Estimates, from a fitted model

For each compound: ML-estimated bulk modulus B [GPa]; ML-estimated volume per atom [Å³]; ML-estimated enthalpy of formation [eV atom⁻¹]
C6 Fe1 K3 O6 is 36.8, 16.31, -1.1
NdFe6Ge6 is 145, 14.31, -0.29
Er1 Fe8 Hf3 is 159, 14.71, -0.25
O13 Sm2 Ta4 is 166, 12.73, -3.4
Br3 Co1 is 14.9, 26.4, -0.59
I2 Yb1 is 17.0, 41.5, -1.7
Eu1 Fe1 O10 Pb3 Si2 is 93, 14.61, -2.3
B1 Pt3 Tb1 (P4mm) is 185, 15.42, -0.9
K₀.₃Na₁.₇Ti₂O₅ is 83, 13.14, -2.9
Cu8 Hf3 Nb1 is 142, 14.45, -0.17
Cl2 Ni1 O6 is 28.1, 13.40, -0.31
Li3Ga2CoAsO8 is 94, 11.09, -2.0
Hg1 S4 Sc2 is 83, 21.9, -1.6
Ce5 Rh19 Sb12 is 136, 18.51, -0.76
Co2 Te1 Ti4 (Fd3̄m) is 132, 15.66, -0.49
Ce1 O4 Pt1 is 191, 12.56, -2.2